Estimates, from a fitted model

Columns: ML-estimated lattice constant [angstroms]; ML-estimated bulk modulus [GPa]; ML-estimated Young's modulus [GPa]; ML-estimated Debye characteristic temperature [K]
Dy2BiS2 (I4/mmm) | 4.062 55 65 183
Bi1 O1 Se2 Sm1 (P4/nmm, No. 129) | 4.086 66 76 198
Al1 B8 Fe10 Rh18 (P4/mbm, No. 127) | 9.98 240 223 368
Al0.934Fe0.156Li0.0728Cu0.8372 (Pm-3m, No. 221) | 5.427 120 164 451
Ca1 H1 Ni1 Si1 (P4/nmm, No. 129) | 3.922 69 112 427
Al2 As1 Fe4 Mn1 (I4/mcm, No. 140) | 6.36 140 185 421
Cd4 La1 Pd2 (P42/mnm, No. 136) | 9.09 80 81 215
Cl6 H1 Tl3 (Fm-3m, No. 225) | 9.80 16 14.7 116